Surrogate-model predictions

Compound, Functional, Remark, Work of separation [J/m²]
Yb(111) on LaRh2(100), ML-predicted r²SCAN+rVV10, -, 2.53
NdCd(100) on LaZn5(0001), ML-predicted r²SCAN+rVV10, -, 2.5
YNi2(100) on Ta5B6(010), ML-predicted r²SCAN+rVV10, -, 4.87
P6/mmm ThIr5(11-21) on P2/c MgWO4(11-1), ML-predicted r²SCAN+rVV10, this method failed a lab check: work of separation, 1.35